Within ML-r2SCAN, O₇Pr₃Re (Amm2) (T = 300 K) is found to have a κ_L at 100 nm grain size of 1.86 W/(m K). Na₂O₆SnTe (P2₁/c) (T = 300 K) was studied in ML-r2SCAN+U, where its κ_L at 100 nm grain size equals 4.6 W/(m K). ClCr₃Cu₅O₁₂ (P6₃) (T = 300 K) was studied in ML-r2SCAN+U, where its κ_L at 100 nm grain size equals 1.15 W/(m K). HKMoO₃ (P1̄) (T = 300 K) was studied in ML-r2SCAN, where its κ_L at 100 nm grain size equals 1.29 W/(m K).